Estimated by a model fitted to DFT

ML-estimated r2SCAN+rVV10 run on CoGe2(110)/CdGeAs2(100) (remark: this method failed a lab check: work of separation) finished: work per unit area to separate the interface into two free surfaces = 1.87 J/m²